Machine-learning estimates, not calculations

Calculations on Ge on Al's site next to interstitial Mn in α-Al2O3 (R-3c) with surrogate HSE (remark: shallow levels aren't counted) yield a (+1/0) thermodynamic transition level above the valence band edge of 4.76 eV.
Calculations on a Ba–Zn defect pair (Ba<sub>Al</sub>–Zn<sub>Al</sub>) in wurtzite aluminum nitride (#186) with ML-predicted HSE yield a binding energy E<sub>b</sub> (positive means attraction) for neutral pair from neutral constituents of 1.02 eV.
Calculations on a Ba–Mn defect pair (Ba<sub>Mg</sub>–Mn<sub>i</sub>) in magnesium oxide (MgO) (#225) with ML-predicted HSE yield a binding energy E<sub>b</sub> (positive means attraction) for (Ba<sub>Mg</sub>-Mn<sub>i</sub>)<sup>+1</sup> from Ba<sub>Mg</sub><sup>0</sup> + Mn<sub>i</sub><sup>+1</sup> of 0.17 eV.
Calculations on a Fe–W defect pair (Fe<sub>Zr</sub>–W<sub>Zr</sub>) in ordered Hf<sub>0.5</sub>Zr<sub>0.5</sub>O<sub>2</sub> (#7) (an ordered alloy) with surrogate HSE (remark: shallow levels aren't counted) yield a (+2/+1) thermodynamic transition level below the conduction band edge of 4.71 eV.
Calculations on C on Ga's site next to Ti on Ga's site in zinc-blende GaAs (F-43m) with ML-estimated HSE yield a binding energy E<sub>b</sub> (positive means attraction) for neutral pair from neutral constituents of 0.36 eV.
With estimated HSE, we obtain for a C–W defect pair (C<sub>Hf</sub>–W<sub>Hf</sub>) in monoclinic hafnia (#14) (remark: shallow levels aren't counted) a (+2/+1) thermodynamic transition level above the valence band edge of 3.05 eV.
With ML-estimated HSE, we obtain for a Be–Ge defect pair (Be<sub>Zn</sub>–Ge<sub>Zn</sub>) in zinc-blende ZnS a binding energy E<sub>b</sub> (positive means attraction) for E<sub>F</sub> = E<sub>v</sub> + E<sub>g</sub>/2 of 0.14 eV.
With estimated HSE, we obtain for B on Si's site next to Na on Si's site in alpha-quartz SiO2 (P3221) (remark: shallow levels aren't counted) a (0/−1) thermodynamic transition level above the valence band edge of 2.25 eV.
With surrogate HSE, we obtain for Lu on In's site next to Sn on In's site in zinc-blende InP (F-43m) a binding energy E<sub>b</sub> (positive means attraction) for (Lu<sub>In</sub>-Sn<sub>In</sub>)<sup>+1</sup> from Lu<sub>In</sub><sup>0</sup> + Sn<sub>In</sub><sup>+1</sup> of -0.01 eV.
Calculations on a B–Mo defect pair (B<sub>W</sub>–Mo<sub>W</sub>) in 2H-tungsten disulfide (#194) with estimated HSE yield a binding energy E<sub>b</sub> (positive means attraction) for (B<sub>W</sub>-Mo<sub>W</sub>)<sup>-1</sup> from B<sub>W</sub><sup>-1</sup> + Mo<sub>W</sub><sup>0</sup> of -0.06 eV.
Calculations on diffusion of interstitial Be in zinc-blende gallium antimonide (neutral charge state) with estimated r²SCAN yield a migration barrier of 0.74 eV.
With ML-HSE, we obtain for a Cl–Cr defect pair (Cl<sub>C</sub>–Cr<sub>i</sub>) in 4H-silicon carbide (#186) (remark: shallow levels aren't counted) a (+1/0) thermodynamic transition level above the valence band edge of 2.44 eV.
With ML-predicted HSE, we obtain for an Ag–Si defect pair (Ag<sub>Ga</sub>–Si<sub>Ga</sub>) in monoclinic gallium(III) oxide a binding energy E<sub>b</sub> (positive means attraction) for (Ag<sub>Ga</sub>-Si<sub>Ga</sub>)<sup>0</sup> from Ag<sub>Ga</sub><sup>-1</sup> + Si<sub>Ga</sub><sup>+1</sup> of 0.69 eV.
With estimated HSE, we obtain for an In–vacancy defect pair (In<sub>Si</sub>–V<sub>Si</sub>) in zinc-blende Si<sub>0.5</sub>Ge<sub>0.5</sub> (#216) (an ordered alloy) (remark: shallow levels aren't counted) a (−1/−2) thermodynamic transition level above the valence band edge of 0.66 eV.
Calculations on a Re–Na defect pair (Re<sub>Mo</sub>–Na<sub>i</sub>) in molybdenite (molybdenum disulphide) (#194) with ML-predicted HSE (remark: shallow levels aren't counted) yield a (+1/0) thermodynamic transition level above the valence band edge of 1.38 eV.
Calculations on a Mn–N defect pair (Mn<sub>Ti</sub>–N<sub>i</sub>) in antiferrodistortive STO with ML-estimated HSE (remark: shallow levels aren't counted) yield a (+1/0) thermodynamic transition level below the conduction band edge of 1.86 eV.